# Surrogate-model predictions for possibly hypothetical materials (not first-principles results)

VIr4Ge2 [No. 166]; ML-DFT-r2SCAN; electronic density of states at the Fermi level N(EF): 0.308 per eV per atom